Crystal & Functional & Remark & Electron barrier [eV] \\
\hline
LaNi3/α-Ga2O3(0001) & ML-r2SCAN with HSE06 band edges & this method failed a lab check & 0.21 \\
Sc3FeC4 on O-terminated diamond(001) & ML-r2SCAN with HSE06 band edges & this method failed a lab check & 3.65 \\
VPd3/Cd2SeTe(001) & ML-r2SCAN with HSE06 band edges & this method failed a lab check & 0.13 \\
HfGa2/AlGaSb2(001) & ML-r2SCAN with HSE06 band edges & this method failed a lab check & 0.48 \\
Co2B on AlGaN2(10-10) & ML-r2SCAN with HSE06 band edges & this method failed a lab check & 1.82 \\
Zr2Ga/AlGaN2(0001) & ML-r2SCAN with HSE06 band edges & this method failed a lab check & 0.75 \\
Sc5Si3/Si(110), with Sc segregation & ML-r2SCAN with HSE06 band edges & this method failed a lab check & 0.21 \\
LaS/6H-SiC(0001) & ML-r2SCAN with HSE06 band edges & this method failed a lab check & 0.68 \\
IrO2/ZnO(0001) & ML-r2SCAN with HSE06 band edges & this method failed a lab check & 1.21 \\
WNi4/Cd2SeTe(001) & ML-r2SCAN with HSE06 band edges & this method failed a lab check & 0.16 \\
WSi2 on diamond(001) & ML-r2SCAN with HSE06 band edges & this method failed a lab check & 4.49 \\
LaIr5 on AlGaN2(0001) & ML-r2SCAN with HSE06 band edges & this method failed a lab check & 1.62 \\
La2Ni3/Ge(110) & ML-r2SCAN with HSE06 band edges & this method failed a lab check & 0.64 \\
TiH2 on ZnO(0001) & ML-r2SCAN with HSE06 band edges & this method failed a lab check & -0.45 \\
AuSn/InGaP2(001) & ML-r2SCAN with HSE06 band edges & this method failed a lab check & 0.95 \\
BaSi6 on InAs(001) & ML-r2SCAN with HSE06 band edges & this method failed a lab check & -0.62 \\
YPb2/AlGaSb2(001) & ML-r2SCAN with HSE06 band edges & this method failed a lab check & 0.17 \\
ErPt3/β-Ga2O3(100) & ML-r2SCAN with HSE06 band edges & this method failed a lab check; 4f levels left out & 0.37 \\
Zr3Cu4Si2/GaN(000-1) & ML-r2SCAN with HSE06 band edges & this method failed a lab check & 0.84 \\
NbS/6H-SiC(000-1) & ML-r2SCAN with HSE06 band edges & this method failed a lab check & 1.22 \\
HfB2 on ZnO(0001) & ML-r2SCAN with HSE06 band edges & this method failed a lab check & -0.59 \\
ErAu2/ZnO(000-1) & ML-r2SCAN with HSE06 band edges & this method failed a lab check; 4f levels left out & 0.13 \\
BaSi6/SiGe(110) & ML-r2SCAN with HSE06 band edges & this method failed a lab check & 0.84 \\
Nb3Au/β-Ga2O3(-201) & ML-r2SCAN with HSE06 band edges & this method failed a lab check & -0.15 \\